Estimated by a model fitted to DFT

{"formula": "rhombohedral LaAlO3", "case": "Be on La's site next to a vacancy of O", "xc": "ML-predicted HSE06", "fixed-charge binding energy (q = -2) [eV]": 0.38}
{"formula": "wurtzite ZnO", "case": "Sc atom occupying a Zn site beside a Li_Zn substitution", "xc": "ML-estimated HSE06", "binding energy for Li_Zn(-1) + Sc_Zn(+1) → Li_Zn–Sc_Zn(0) [eV]": 0.59}
{"formula": "HfSiO4", "sg": "I41/amd", "case": "substitutional Ti on the Si site immediately neighbouring W on the Si sublattice", "xc": "ML-HSE06", "binding energy (positive if they attract) (Fermi level at the valence band's top) [eV]": -0.22}
{"formula": "zinc-blende GaAs", "case": "I on As's site next to Ti on Ga's site", "xc": "ML-HSE06", "binding energy (positive if they attract) (between neutral defects) [eV]": 0.51}
{"formula": "Hf0.5Zr0.5O2 in hafnia's polar orthorhombic form, with Hf and Zr in alternate (001) planes", "case": "single Sr atom replacing Zr adjacent to La at a site normally held by Zr", "xc": "ML-predicted HSE06", "binding energy (positive if they attract) (between neutral defects) [eV]": 0.31}
{"formula": "zinc-blende InP", "case": "single Cl atom replacing P as a nearest neighbour of Se on the P sublattice", "xc": "estimated HSE06", "binding energy (positive if they attract) (Cl_P(+2) + Se_P(+1) → Cl_P–Se_P(+3)) [eV]": -0.52}
{"formula": "monoclinic HfO2", "sg": "P21/c", "case": "substitutional Cu on the Hf sublattice paired with Mg in place of one Hf atom", "xc": "surrogate HSE06", "energy released by the reaction Cu_Hf(-1) + Mg_Hf(-2) → Cu_Hf–Mg_Hf(-3) [eV]": 0.23}
{"formula": "bixbyite In2O3", "case": "Na substituting for In in the first coordination shell of one Be atom in place of a host In atom", "xc": "estimated HSE06", "binding energy of the 0 complex [eV]": 1.64}
{"formula": "rutile TiO2", "case": "missing O atom next to a Li interstitial", "xc": "ML-HSE06", "binding energy (positive if they attract) (Fermi level at mid-gap) [eV]": 0.08}
{"formula": "monoclinic ZrO2", "sg": "P21/c", "case": "Al on Zr's site next to W on Zr's site", "xc": "ML-estimated HSE06", "binding energy associated with Al_Zr(0) + W_Zr(+2) → Al_Zr–W_Zr(+2) [eV]": 0.36}
{"formula": "3C-SiC", "sg": "F-43m", "case": "nearest-neighbor pair of a copper interstitial and carbon at a silicon site", "xc": "surrogate HSE06", "binding energy (positive if they attract) (Fermi level at the valence band's top) [eV]": 0.77}
{"formula": "hexagonal La2O3", "sg": "P-3m1", "case": "vacancy left by a missing O atom as a nearest neighbour of the Cl interstitial", "xc": "surrogate HSE06", "binding energy (positive if they attract) (v_O(+2) + Cl_i(+1) → v_O–Cl_i(+3)) [eV]": 0.35}
{"formula": "hexagonal GaN", "case": "Li in place of one Ga atom next to a Cr interstitial", "xc": "surrogate HSE06", "binding energy in the neutral charge state [eV]": 6.13}
{"formula": "α-quartz SiO2", "case": "As_O substitution paired with a V_Si vacancy", "xc": "ML-HSE06", "binding energy (positive if they attract) (As_O(-1) + v_Si(-2) → As_O–v_Si(-3)) [eV]": 4.51}
{"formula": "β-Ga2O3", "case": "F at an interstitial site and the Si-on-Ga substitution on neighbouring sites", "xc": "ML-HSE06", "neutral-state association energy [eV]": 3.21}
{"formula": "alpha-Al2O3", "sg": "R-3c", "case": "nearest-neighbour pair of the Cl_i defect and F substituting for O", "xc": "ML-HSE06", "complex binding energy for total charge +2 [eV]": 0.01}
{"formula": "diamond cubic Si", "sg": "Fd-3m", "case": "extra, interstitial potassium atom beside zinc on the silicon site", "xc": "surrogate HSE06", "binding energy (positive if they attract) (between neutral defects) [eV]": 1.61}
{"formula": "2H-WSe2", "sg": "P63/mmc", "case": "nearest-neighbour configuration of the Ge-on-W substitution and an extra N atom between lattice sites", "xc": "ML-HSE06", "binding energy (positive if they attract) (Ge_W(-1) + N_i(+1) → Ge_W–N_i(0)) [eV]": 1.48}
{"formula": "tetragonal SrTiO3", "case": "C_Sr-K_i complex", "xc": "ML-predicted HSE06", "binding energy for C_Sr(0) + K_i(+1) → C_Sr–K_i(+1) [eV]": 0.6}
{"formula": "zinc-blende ZnS", "sg": "F-43m", "case": "Ca on the Zn site paired with a Ta atom occupying a Zn site", "xc": "surrogate HSE06", "binding energy (attraction positive) for Ca_Zn(0) + Ta_Zn(-1) → Ca_Zn–Ta_Zn(-1) [eV]": 0.09}
{"formula": "crystalline InGaZnO4, with Ga and Zn ordered in rows", "case": "La_Zn substitution next to a Ga vacancy", "xc": "ML-predicted HSE06", "binding energy (positive if they attract) (La_Zn(+1) + v_Ga(0) → La_Zn–v_Ga(+1)) [eV]": 0.93}
{"formula": "quartz-type germania", "case": "La atom occupying a Ge lattice site next to the vanadium interstitial", "xc": "ML-HSE06", "binding energy (positive if they attract) (between neutral defects) [eV]": 4.27}
{"formula": "bulk hexagonal BN", "case": "Ca_B-N_B pair", "xc": "surrogate HSE06", "binding energy (positive if they attract) (Ca_B(0) + N_B(+1) → Ca_B–N_B(+1)) [eV]": 2.4}
{"formula": "rutile SnO2", "case": "nearest-neighbor pair of a phosphorus atom occupying a tin site and indium in place of one tin atom", "xc": "surrogate HSE06", "binding energy (positive if they attract) (In_Sn(-1) + P_Sn(+1) → In_Sn–P_Sn(0)) [eV]": 0.68}
{"formula": "β-Si3N4", "sg": "P63/m", "case": "Li on Si's site next to interstitial H", "xc": "surrogate HSE06", "binding energy (positive if they attract) (Li_Si(-3) + H_i(-1) → Li_Si–H_i(-4)) [eV]": -1.09}
{"formula": "cubic Sc2O3", "case": "extra, interstitial Ni atom beside an Y_Sc substitution", "xc": "ML-HSE06", "binding energy (positive if they attract) (Y_Sc(0) + Ni_i(0) → Y_Sc–Ni_i(0)) [eV]": 0.22}
{"formula": "wurtzite AlN", "case": "complex of substitutional Mn on the Al sublattice and a V_N vacancy", "xc": "estimated HSE06", "energy gain upon Mn_Al(0) + v_N(+1) → Mn_Al–v_N(+1) [eV]": 0.96}
{"formula": "zinc-blende BAs", "case": "Mo at a site normally held by B and a single Fe interstitial on neighbouring sites", "xc": "ML-estimated HSE06", "energy released by the reaction Mo_B(+2) + Fe_i(+1) → Mo_B–Fe_i(+3) [eV]": -0.35}